# Properties predicted by machine learning for real and hypothetical materials (not calculations)

When a Hf(0001) contact to monolayer BiOBr is calculated with ML-r2SCAN+rVV10, the unrelaxed W_sep is 1.0 J m⁻².
We ran ML-DFT (r2SCAN) on the monoclinic Ra₄Sn₂O(001) surface (space group P2₁/m, No. 11) and found that its γ_surf is 0.3 J m⁻².
When monoclinic Zr₁₁Ti₄W₃O₃₆ (space group P2₁/c, No. 14) is calculated with ML-r2SCAN+U, the bulk modulus B0 is 215 GPa.
We ran ML-DFT-PBEsol on the cubic TaZn₃(100) surface (space group Pm3̄m, No. 221) and found that its γ_surf is 2.3 J m⁻².